- C26H26Cl2As4O2 in P-1: ML-r²SCAN+rVV10 shifted to the HSE06 gap optical anisotropy Δn (589 nm) 0.23
- K<sub>4</sub>O(SbO<sub>2</sub>)<sub>2</sub> in Ccce: ML-r²SCAN shifted to the HSE06 gap optical anisotropy Δn (589 nm) 0.11
- AgSnFe(PO<sub>4</sub>)F in Pnma: ML-r²SCAN+U shifted to the HSE06 gap optical anisotropy Δn (589 nm) 0.06
- BaBiS in Pca2<sub>1</sub>: ML-r²SCAN shifted to the HSE06 gap optical anisotropy Δn (589 nm) 0.8
- BTeCl in C2/m: ML-r²SCAN+rVV10 shifted to the HSE06 gap optical anisotropy Δn (589 nm) 0.8
- Ge<sub>12</sub>H<sub>17</sub>ClN<sub>3</sub>O<sub>6</sub> in Fdd2: ML-r²SCAN+rVV10 shifted to the HSE06 gap optical anisotropy Δn (589 nm) 0.06
- BaLa<sub>2</sub>F<sub>8</sub> in Cm: ML-r²SCAN shifted to the HSE06 gap optical anisotropy Δn (589 nm) 0.016
- BaTiPbAu6F18 in R-3: ML-r²SCAN shifted to the HSE06 gap optical anisotropy Δn (589 nm) 0.5
- La<sub>3</sub>AuSnSe<sub>7</sub> in P6<sub>3</sub>: ML-r²SCAN+rVV10 shifted to the HSE06 gap optical anisotropy Δn (589 nm) 0.09
- Na2AgYBr6 in R3: ML-r²SCAN shifted to the HSE06 gap + spin-orbit coupling optical anisotropy Δn (589 nm) 0.005
- RbLi2TlI4 in P2/m, no. 10: ML-r²SCAN shifted to the HSE06 gap + spin-orbit coupling optical anisotropy Δn (589 nm) 0.07
- GdPaI7Br in Pmn21: ML-r²SCAN+rVV10 shifted to the HSE06 gap optical anisotropy Δn (589 nm) 0.11
- SrV3O9 in C2/c: ML-r²SCAN shifted to the HSE06 gap optical anisotropy Δn (589 nm) 0.5
- Rb3H2Cl3 in C2/m: ML-r²SCAN+rVV10 shifted to the HSE06 gap optical anisotropy Δn (589 nm) 0.017
- ScZnF6 in P-1: ML-r²SCAN+U shifted to the HSE06 gap optical anisotropy Δn (589 nm) 1.2
- GeTiSi<sub>2</sub>O<sub>7</sub> in C2: ML-r²SCAN shifted to the HSE06 gap optical anisotropy Δn (589 nm) 0.14